Estimates from a network trained on simulations for real and hypothetical materials

When NaBr in P6_3/mmc is calculated with ML-r2SCAN, the high-frequency dielectric constant is 2.62.